Q: What does ML-r2SCAN+rVV10 with HSE06 band edges give for the AgAlSe<sub>2</sub> (110)/tetragonal BaTiO<sub>3</sub> (110) interface?
A: The valence band discontinuity ΔE<sub>v</sub> (positive if higher in the film) is 2.42 eV.

Task: estimate the ML-r2SCAN+rVV10 with HSE06 band edges result for the monoclinic Al<sub>2</sub>O<sub>3</sub> (100)/Si<sub>3</sub>Ge (110) [diamond structure (100)] interface.
Answer: valence band discontinuity ΔE<sub>v</sub> (positive if higher in the film) -3.97 eV

Task: estimate the ML-r2SCAN+rVV10 with HSE06 band edges result for the Sc<sub>2</sub>O<sub>2</sub>S (0001)/Si (111) interface, lattice match 3.
Answer: valence band discontinuity ΔE<sub>v</sub> (positive if higher in the film) -1.94 eV

Task: estimate the ML-r2SCAN+rVV10 with HSE06 band edges result for the MgCl<sub>2</sub> (0001)/CaAgP (0001) interface.
Answer: valence band discontinuity ΔE<sub>v</sub> (positive if higher in the film) -6.62 eV

Task: estimate the ML-r2SCAN+rVV10 with HSE06 band edges result for I4/mcm TlSe(110) on P21/c La2SiO5(010).
Answer: valence band discontinuity ΔE<sub>v</sub> (positive if higher in the film) 2.61 eV

Task: estimate the ML-r2SCAN+rVV10 with HSE06 band edges result for the Ag<sub>3</sub>AsS<sub>3</sub> (11-20)/BaS<sub>3</sub> (101) interface.
Answer: valence band discontinuity ΔE<sub>v</sub> (positive if higher in the film) 0.73 eV

Task: estimate the ML-r2SCAN+rVV10 with HSE06 band edges result for the ErNiSb (110)/cubic GaN (110) interface (remark: 4f levels left out).
Answer: valence band discontinuity ΔE<sub>v</sub> (positive if higher in the film) 2.09 eV

Q: What does ML-r2SCAN+rVV10 with HSE06 band edges give for F-43m CdS(100) on P63/mmc LaSeF(10-10)?
A: The valence band discontinuity ΔE<sub>v</sub> (positive if higher in the film) is -0.25 eV.

Q: What does ML-r2SCAN+rVV10 with HSE06 band edges give for the InN (10-10)/SnO<sub>2</sub> (100) interface?
A: The valence band discontinuity ΔE<sub>v</sub> (positive if higher in the film) is 1.93 eV.

Task: estimate the ML-r2SCAN+rVV10 with HSE06 band edges result for the RbF (100)/Ba<sub>2</sub>OTe (001) interface.
Answer: valence band discontinuity ΔE<sub>v</sub> (positive if higher in the film) -4.40 eV

Task: estimate the ML-r2SCAN+rVV10 with HSE06 band edges result for the In<sub>2</sub>Ge<sub>2</sub>O<sub>7</sub> (010)/4H SiC (10-10) interface.
Answer: valence band discontinuity ΔE<sub>v</sub> (positive if higher in the film) -2.52 eV

Task: estimate the ML-r2SCAN+rVV10 with HSE06 band edges result for the TiS<sub>2</sub> (0001)/AgGaS<sub>2</sub> (110) interface.
Answer: valence band discontinuity ΔE<sub>v</sub> (positive if higher in the film) 0.38 eV

Task: estimate the ML-r2SCAN+rVV10 with HSE06 band edges result for the SnO (001)/La<sub>2</sub>SiO<sub>5</sub> (100) interface.
Answer: valence band discontinuity ΔE<sub>v</sub> (positive if higher in the film) 2.23 eV

Q: What does ML-r2SCAN+rVV10 with HSE06 band edges give for the K<sub>2</sub>SiF<sub>6</sub> (110)/SrCuAs (11-20) interface?
A: The valence band discontinuity ΔE<sub>v</sub> (positive if higher in the film) is -7.25 eV.

Q: What does ML-r2SCAN+rVV10 with HSE06 band edges give for the Ba<sub>4</sub>Sb<sub>2</sub>O (001)/HfSe<sub>2</sub> (0001) interface?
A: The valence band discontinuity ΔE<sub>v</sub> (positive if higher in the film) is 0.92 eV.

Task: estimate the ML-r2SCAN+rVV10 with HSE06 band edges result for the Na<sub>3</sub>Sb (0001)/polar orthorhombic ZrO<sub>2</sub> (110) interface.
Answer: valence band discontinuity ΔE<sub>v</sub> (positive if higher in the film) 3.47 eV

Q: What does ML-r2SCAN+rVV10 with HSE06 band edges give for the K<sub>3</sub>Sb (0001)/BP (110) interface?
A: The valence band discontinuity ΔE<sub>v</sub> (positive if higher in the film) is 0.97 eV.

Q: What does ML-r2SCAN+rVV10 with HSE06 band edges give for the NaI (100)/AlAs (100) interface?
A: The valence band discontinuity ΔE<sub>v</sub> (positive if higher in the film) is -1.78 eV.

Task: estimate the ML-r2SCAN+rVV10 with HSE06 band edges result for the SiO<sub>2</sub> (100) (P4<sub>3</sub>2<sub>1</sub>2)/Cu<sub>2</sub>S (102) interface.
Answer: valence band discontinuity ΔE<sub>v</sub> (positive if higher in the film) -3.25 eV

Task: estimate the ML-r2SCAN+rVV10 with HSE06 band edges result for F-43m YPtSb(100) on P-4m2 CdZnTe2(100) [zincblende (110)], fit 2.
Answer: valence band discontinuity ΔE<sub>v</sub> (positive if higher in the film) 1.28 eV

Q: What does ML-r2SCAN+rVV10 with HSE06 band edges give for the FeAs<sub>2</sub> (001)/Cu<sub>3</sub>NbS<sub>4</sub> (110) interface?
A: The valence band discontinuity ΔE<sub>v</sub> (positive if higher in the film) is 0.71 eV.

Task: estimate the ML-r2SCAN+rVV10 with HSE06 band edges result for the BaWO<sub>4</sub> (101)/InP (111)A interface, lattice match 2.
Answer: valence band discontinuity ΔE<sub>v</sub> (positive if higher in the film) -3.57 eV

Task: estimate the ML-r2SCAN+rVV10 with HSE06 band edges result for F-43m CdTe(110) on Cmcm DyCl3(010) (remark: 4f levels left out).
Answer: valence band discontinuity ΔE<sub>v</sub> (positive if higher in the film) 2.96 eV

Task: estimate the ML-r2SCAN+rVV10 with HSE06 band edges result for F-43m BeSe(110) on C2/c Nb2O5(001), fit 2.
Answer: valence band discontinuity ΔE<sub>v</sub> (positive if higher in the film) 3.02 eV